Machine-learning estimates, not calculations

ZrB12(110) deposited on Rb2ZnCl4(010) / ML-predicted r²SCAN+rVV10 (remark: this method failed a lab check: work of separation) / interfacial work of separation 0.7 J/m2
HfGe2(021) deposited on Nb(110) / ML-predicted r²SCAN+rVV10 / interfacial work of separation 3.4 J/m2
Zr5Al3C(0001) deposited on hexagonal MoS2(0001) / ML-predicted r²SCAN+rVV10 (remark: this method failed a lab check: work of separation) / interfacial work of separation 1.4 J/m2
Er(10-11) deposited on SrSn(001) / ML-predicted r²SCAN+rVV10 / interfacial work of separation 1.6 J/m2